{"formula": "KAlTe2", "sg": "P-1", "xc": "ML-r2SCAN meta-GGA", "κ_L (avg., isotopically pure, 300 K, r2SCAN-BTE) [W m-1 K-1]": 0.63}
{"formula": "YCd2SbO6", "sg": "R3", "case": "temperature: 300", "xc": "ML-r2SCAN meta-GGA", "κ_L (avg., isotopically pure, 300 K, r2SCAN-BTE) [W m-1 K-1]": 4.6}